A fitted model's guesses for real and hypothetical materials:

ML-DFT (r2SCAN) predicts that Sc3Pd2PtAl3 [P-62m] has a 550 nm reflectance of 57 %.